{"formula": "I4/mmm Ca4P2O(101) on R3m MoS2(0001)", "xc": "ML-r²SCAN+rVV10", "remark": "this method failed a lab check", "ideal work of separation (W_sep) [J/m²]": 0.61}
{"formula": "RbN3(100) [I4/mcm] grown on PtO2(100) [Pnnm], coincidence cell 2", "xc": "ML-r²SCAN+rVV10", "remark": "this method failed a lab check", "ideal work of separation (W_sep) [J/m²]": 1.12}
{"formula": "Fm-3m Rh(100) on Fm-3m K2Pt(111)", "xc": "ML-r²SCAN+rVV10", "remark": "this method failed a lab check", "ideal work of separation (W_sep) [J/m²]": 1.65}
{"formula": "W2C(010) [Pbcn] grown on SnO2(101) [P4_2/mnm]", "xc": "ML-r²SCAN+rVV10", "remark": "this method failed a lab check", "ideal work of separation (W_sep) [J/m²]": 3.95}
{"formula": "W2C(010) [Pbcn] grown on PbTiO3(100) [P4mm]", "xc": "ML-r²SCAN+rVV10", "remark": "this method failed a lab check", "ideal work of separation (W_sep) [J/m²]": 2.93}
{"formula": "CaCd2P2(0001) [P-3m1] grown on HfO2(100) [Pca2_1]", "xc": "ML-r²SCAN+rVV10", "remark": "this method failed a lab check", "ideal work of separation (W_sep) [J/m²]": 0.65}
{"formula": "Sr2PdO3(001) [Immm] grown on NiSi2(110) [Fm-3m]", "xc": "ML-r²SCAN+rVV10", "remark": "this method failed a lab check", "ideal work of separation (W_sep) [J/m²]": 0.67}
{"formula": "Pm-3m Ca3SnO(100) on Fm-3m MgO(100)", "xc": "ML-r²SCAN+rVV10", "remark": "this method failed a lab check", "ideal work of separation (W_sep) [J/m²]": 0.67}
{"formula": "CuAl(001) [C2/m] grown on BaSnO3(110) [Pm-3m]", "xc": "ML-r²SCAN+rVV10", "remark": "this method failed a lab check", "ideal work of separation (W_sep) [J/m²]": 2.18}
{"formula": "WB(001) [I4_1/amd] grown on ThSe(100) [Fm-3m]", "xc": "ML-r²SCAN+rVV10", "remark": "this method failed a lab check", "ideal work of separation (W_sep) [J/m²]": 2.44}
{"formula": "P-6m2 WN(0001) on Pbam Ca2SnO4(010)", "xc": "ML-r²SCAN+rVV10", "remark": "this method failed a lab check", "ideal work of separation (W_sep) [J/m²]": 3.58}
{"formula": "YNi2(110) [Fd-3m] grown on Ge(100) [Fd-3m]", "xc": "ML-r²SCAN+rVV10", "remark": "this method failed a lab check", "ideal work of separation (W_sep) [J/m²]": 3.09}
{"formula": "Im-3m Na(110) on P21/m V2O5(001)", "xc": "ML-r²SCAN+rVV10", "remark": "this method failed a lab check", "ideal work of separation (W_sep) [J/m²]": 2.91}
{"formula": "ZnSe(110) [F-43m] grown on YInO3(10-10) [P6_3cm]", "xc": "ML-r²SCAN+rVV10", "remark": "this method failed a lab check", "ideal work of separation (W_sep) [J/m²]": 0.92}
{"formula": "ZrRh3(100) [Pm-3m] grown on Ge3N4(10-10) [P31c]", "xc": "ML-r²SCAN+rVV10", "remark": "this method failed a lab check", "ideal work of separation (W_sep) [J/m²]": 3.22}
{"formula": "PtTe2(0001) [P-3m1] grown on GaAs(111)A [F-43m], coincidence cell 2", "xc": "ML-r²SCAN+rVV10", "remark": "this method failed a lab check", "ideal work of separation (W_sep) [J/m²]": 0.52}
{"formula": "P63/mmc Zn(0001) on Pmc21 AlGaAs2(110) [wurtzite (10-10)], fit 3", "xc": "ML-r²SCAN+rVV10", "remark": "this method failed a lab check", "ideal work of separation (W_sep) [J/m²]": 0.68}
{"formula": "P6422 TaSi2(10-10) on I-42d CuInS2(110)", "xc": "ML-r²SCAN+rVV10", "remark": "this method failed a lab check", "ideal work of separation (W_sep) [J/m²]": 1.79}
{"formula": "NaMgAs(001) [P4/nmm] grown on ScCl3(0001) [R-3]", "xc": "ML-r²SCAN+rVV10", "remark": "this method failed a lab check", "ideal work of separation (W_sep) [J/m²]": 0.27}
{"formula": "TlErS2(0001) [R-3m] grown on NiGe(001) [Pnma]", "xc": "ML-r²SCAN+rVV10", "remark": "this method failed a lab check", "ideal work of separation (W_sep) [J/m²]": 0.52}
{"formula": "Imma Zn2SnO4(001) [spinel (100)] on R3m InGaZnO4(11-20)", "xc": "ML-r²SCAN+rVV10", "remark": "this method failed a lab check", "ideal work of separation (W_sep) [J/m²]": 1.58}
{"formula": "BaMg2P2(10-11) [P-3m1] grown on Al2O3(01-12) [R-3c], coincidence cell 3", "xc": "ML-r²SCAN+rVV10", "remark": "this method failed a lab check", "ideal work of separation (W_sep) [J/m²]": 0.95}
{"formula": "Fm-3m MgO(100) on Cm AlGa3N4(010) [wurtzite (11-20)]", "xc": "ML-r²SCAN+rVV10", "remark": "this method failed a lab check", "ideal work of separation (W_sep) [J/m²]": 1.42}
{"formula": "CdS(110) [F-43m] grown on CaAl4O7(11-1) [C2/c]", "xc": "ML-r²SCAN+rVV10", "remark": "this method failed a lab check", "ideal work of separation (W_sep) [J/m²]": 0.98}